formula, symmetry, theory, spin splitting ΔEVB [meV]
tetragonal Al2SF4, P42/n, ML-r²SCAN+SOC, 0.0
Fe10MoSN5O5F6, P2, ML-r²SCAN+SOC, 0.1
Mg2In2PdBr9, P3, ML-r²SCAN+SOC, 9.0
Ra3Sr3Sb2N2, P63/mmc, ML-r²SCAN+SOC, 0.0
rhombohedral Ba3W2S3N10, R3m, ML-r²SCAN+SOC, 0.0
tetragonal SrBaS2, P4/nmm, ML-r²SCAN+SOC, 0.0
C2H4NaN5O5, Cc, ML-r²SCAN+SOC, 0.0
monoclinic NaScGe2S6, C2/c, ML-r²SCAN+SOC, 0.0
orthorhombic Si7Se4S10, Ibam, ML-r²SCAN+SOC, 0.0
Ag2TlLaSe4, I-42m, ML-r²SCAN+SOC, 0.9
monoclinic C6H6AuN5, P21, ML-r²SCAN+SOC, 7.0
hexagonal BaZn3O4, P-62c, ML-r²SCAN+SOC, 0.0
Ca4Al6O12Te, I-43m, ML-r²SCAN+SOC, 0.0
CaYAgTe2S, Cmcm, ML-r²SCAN+SOC, 0.0
orthorhombic Nd2Mo3O12, Pbcn, ML-r²SCAN+SOC, 0.0
triclinic NaCaGa2SbAs2, P-1, ML-r²SCAN+SOC, 0.0